the Al2SiO5(001)/Pt(001) interface was studied in ML-r²SCAN+rVV10 (remark: this method failed a lab check), where its ideal work of separation equals 1.03 J/m2.
Within ML-r²SCAN+rVV10, the KMgF3(110)/NiAl(110) interface (remark: this method failed a lab check) is found to have an ideal work of separation of 0.61 J/m2.
the GaPO4(01−12)/Sb(0001) interface was studied in ML-r²SCAN+rVV10 (remark: this method failed a lab check), where its ideal work of separation equals 0.29 J/m2.
the KBr(110)/Cr(110) interface was studied in ML-r²SCAN+rVV10 (remark: this method failed a lab check), where its ideal work of separation equals 0.61 J/m2.
the MoB2(01−12)/Pb(111) interface was studied in ML-r²SCAN+rVV10 (remark: this method failed a lab check), where its ideal work of separation equals 1.94 J/m2.
Within ML-r²SCAN+rVV10, the BeO(11−20)/NiAl(110) interface (remark: this method failed a lab check) is found to have an ideal work of separation of 0.58 J/m2.
Within ML-r²SCAN+rVV10, the NiSi2(110)/Cu3Au(111) interface (remark: this method failed a lab check) is found to have an ideal work of separation of 2.68 J/m2.
the KTaO3(110)/Os(0001) interface was studied in ML-r²SCAN+rVV10 (remark: this method failed a lab check), where its ideal work of separation equals 1.17 J/m2.
the Ru-terminated RuSi(111)/TiN(001) interface was studied in ML-r²SCAN+rVV10 (remark: this method failed a lab check), where its ideal work of separation equals 2.09 J/m2.
Within ML-r²SCAN+rVV10, Au(001) on Nb2O5(110) (B-type pentoxide structure) (remark: this method failed a lab check) is found to have an ideal work of separation of 0.72 J/m2.
Within ML-r²SCAN+rVV10, AgMg(110) on TiO2(100) (rutile structure) (remark: this method failed a lab check) is found to have an ideal work of separation of 1.13 J/m2.
the MoSi-terminated Mo5Si3(110)/Fe(110) interface was studied in ML-r²SCAN+rVV10 (remark: this method failed a lab check), where its ideal work of separation equals 4.52 J/m2.
In(101) on SrO-ended SrTiO3(001) (cubic perovskite structure) was studied in ML-r²SCAN+rVV10 (remark: this method failed a lab check), where its ideal work of separation equals 0.64 J/m2.
Within ML-r²SCAN+rVV10, the NiSi(210)/Rh(111) interface (remark: this method failed a lab check) is found to have an ideal work of separation of 4.30 J/m2.
Within ML-r²SCAN+rVV10, the VSi-terminated V3Si(001)/Cr(110) interface (remark: this method failed a lab check) is found to have an ideal work of separation of 4.31 J/m2.
the MoC(10−10)/Ta(110) interface was studied in ML-r²SCAN+rVV10 (remark: this method failed a lab check), where its ideal work of separation equals 6.01 J/m2.
the Sr-terminated SrSnO3(010)/Os(0001) interface was studied in ML-r²SCAN+rVV10 (remark: this method failed a lab check), where its ideal work of separation equals 0.91 J/m2.
the TiSi-terminated Ti5Si3(0001)/Cr(110) interface was studied in ML-r²SCAN+rVV10 (remark: this method failed a lab check), where its ideal work of separation equals 3.74 J/m2.
the polar orthorhombic hafnia-structured HfO2(100)/Pt3Sn(111) interface was studied in ML-r²SCAN+rVV10 (remark: this method failed a lab check), where its ideal work of separation equals 1.02 J/m2.
Within ML-r²SCAN+rVV10, Ni(111) on SiC(11−20) (4H structure) (remark: this method failed a lab check) is found to have an ideal work of separation of 3.38 J/m2.
the Ta2Si(101)/Ca(111) interface was studied in ML-r²SCAN+rVV10 (remark: this method failed a lab check), where its ideal work of separation equals 2.23 J/m2.
Within ML-r²SCAN+rVV10, the B-terminated VB2(0001)/V(110) interface (remark: this method failed a lab check) is found to have an ideal work of separation of 6.27 J/m2.
Within ML-r²SCAN+rVV10, the Al-terminated AlB2(10−14)/Cr(110) interface (remark: this method failed a lab check) is found to have an ideal work of separation of 3.51 J/m2.
the Si-terminated W5Si3(110)/CoAl(110) interface was studied in ML-r²SCAN+rVV10 (remark: this method failed a lab check), where its ideal work of separation equals 3.46 J/m2.